Estimated by a model fitted to DFT

compound  method  remark  work of separation [J/m²]
tetragonal FePd (101)/fcc Pt (100) interface  ML-r2SCAN+rVV10  -  4.2
tetragonal SnO2 (110)/SnSe (010) [Cmcm] interface  ML-r2SCAN+rVV10  -  0.8
fcc Pt (110)/chalcopyrite CuAlTe2 (103) interface  ML-r2SCAN+rVV10  this method failed a lab check: work of separation  2.9
orthorhombic V3B4 (001)/rock-salt MgO (100) interface  ML-r2SCAN+rVV10  this method failed a lab check: work of separation  3
tetragonal Ta2Se (001)/TiSi2 (010) [Fddd] interface  ML-r2SCAN+rVV10  -  0.6
rock-salt NdTe (100)/monoclinic Nb2Se (100) interface  ML-r2SCAN+rVV10  -  1.2
Zr (0001) on a PtCoO2 (11−20) substrate  ML-r2SCAN+rVV10  this method has passed no lab check, and failed one on pairs that react  5
L12 NbIr3 (100)/C15 YRh2 (111) interface  ML-r2SCAN+rVV10  -  4.5
rhombohedral LiPb (01-12)/hexagonal Cd (0001) interface  ML-r2SCAN+rVV10  -  0.8
P63/mmc TaS2(0001) on P63/mmc Hf2S(10-10)  ML-r2SCAN+rVV10  -  1.6
Ta (110) on a SrSnO3 (001) substrate  ML-r2SCAN+rVV10  this method failed a lab check: a work of adhesion's change between two substrates  4.1
Pm-3m NbO(100) on I4/mcm W5Si3(100)  ML-r2SCAN+rVV10  -  3.1
orthorhombic Rb2PtS2 (001)/orthorhombic Ca2Si (100) interface  ML-r2SCAN+rVV10  -  0.7
I41/amd MoB(001) on F-43m YPtSb(100)  ML-r2SCAN+rVV10  this method failed a lab check: work of separation  2.2
cubic TmAu (100)/cubic FeRh (110) interface  ML-r2SCAN+rVV10  -  3.2
C2/m Ni3Sn4(100) on R-3m NaErS2(10-14)  ML-r2SCAN+rVV10  this method failed a lab check: work of separation  1.2
orthorhombic ZrGe2 (010)/hexagonal Zr (0001) interface  ML-r2SCAN+rVV10  -  4.3
hexagonal LaSeF (10-10)/cubic CdS (100) interface  ML-r2SCAN+rVV10  -  0.8
I-4 ZnAl2Se4(100) on I-42d ZnSiAs2(100)  ML-r2SCAN+rVV10  -  0.8
hexagonal NbN (10-10)/cubic ZrRu (100) interface  ML-r2SCAN+rVV10  -  4.1
orthorhombic Co2Si (101)/orthorhombic PtSi (101) interface  ML-r2SCAN+rVV10  -  4.2
rutile RuO2 (100)/cubic CoSi2 (111) interface  ML-r2SCAN+rVV10  -  2.9
TiSi2 (111) [Fddd]/zircon-type CaCrO4 (101) interface  ML-r2SCAN+rVV10  this method failed a lab check: work of separation  0.8
hexagonal Cd (0001)/δ-NbN (100) interface  ML-r2SCAN+rVV10  -  1.1
cubic ScAuSn (110)/trigonal Er2O2Se (01-11) interface  ML-r2SCAN+rVV10  -  1.2
Fm-3m Pt(111) on Pnnm FeSe2(010)  ML-r2SCAN+rVV10  this method failed a lab check: work of separation  2
tetragonal HfH2 (101)/orthorhombic AlInN2 (110) [wurtzite (10-10)] interface  ML-r2SCAN+rVV10  this method failed a lab check: work of separation  2.5
P63/mmc Tm(0001) on Cmcm Pd3Te2(110)  ML-r2SCAN+rVV10  -  3.5
cubic Ni3Ge (111)/orthorhombic Cu2SnTe3 (010) interface  ML-r2SCAN+rVV10  -  1.6
orthorhombic PdP2O6 (010)/cuprite Cu2O (110) interface  ML-r2SCAN+rVV10  -  1.1
P-6m2 LiPd(10-10) on Im-3m V(111)  ML-r2SCAN+rVV10  -  3.9
fcc Rh (100)/CsCl-type NdZn (100) interface  ML-r2SCAN+rVV10  -  4.4